Estimates from a network trained on simulations for real and hypothetical materials

We ran ML-DFT (r2SCAN) on hexagonal GeHf₄N₃ (space group P6₃/mmc, hexagonal) and found that its bulk modulus is 222 GPa.
When the trigonal AgLa₆O(101̄0) surface (space group P3̄1c, trigonal) is calculated with ML-DFT (r2SCAN), the surface energy is 0.77 J/m².
We ran ML-DFT (r2SCAN) on the rhombohedral Ca-Mg-In compound Ca₄MgIn₃(0001) surface (space group R3̄m, rhombohedral) and found that its work function is 2.97 eV.
We ran ML-DFT (r2SCAN) on rhombohedral lithium yttrium hafnium telluride Li₃Y₃HfTe₈ (space group R3̄m, rhombohedral) and found that its predicted band gap is 0.88 eV.
We ran an ML model of a learned potential on amorphous As37Ge26Se31Te6 and found that its density is 4.58 g/cm³.
When triclinic As₁₀O₃₃Sr₁₁ (space group P1̄, triclinic) is calculated with ML-hybrid DFT (HSE06), the predicted band gap is 4.56 eV.
We ran ML-DFT (r2SCAN) on the (011) surface of La2Al4O9 (space group P21212) and found that its ionization potential is 5.85 eV.
When orthorhombic lanthanum zinc nickel sulfide La₂ZnNiS₆ (space group P2₁2₁2₁, orthorhombic) (temperature: 300) is calculated with ML-r²SCAN+rVV10, the mean lattice thermal conductivity with one isotope of each element at 300 K by the Boltzmann equation in r2SCAN is 1.84 W/(m K).
When a-Hf₁₇.₁Zr₁₁Al₇.₅O₅₈.₇N₅.₈ is calculated with ML-r²SCAN+rVV10 (remark: a learned potential made the glass), the Young's modulus is 151 GPa.
When monoclinic F₆KRb₂Y is calculated with ML-DFT (r2SCAN), the electronic permittivity is 1.99.
We ran ML-DFT (r2SCAN) on the (100) surface of SrY2O4 (space group Pnma) and found that its surface energy is 1.14 J/m².
When K3BaSr8Ir4 (space group Pm) is calculated with ML-r²SCAN+rVV10, the formation energy is -0.07 eV per atom.